# Machine-learning estimates for known or invented materials (not simulated directly)

ML-r2SCAN+rVV10 with HSE06 band edges predicts that the monoclinic La2Si2O7(011)/orthorhombic RuGa2(010) heterojunction has a valence band lineup (La2Si2O7 measured from RuGa2) of -3.38 eV.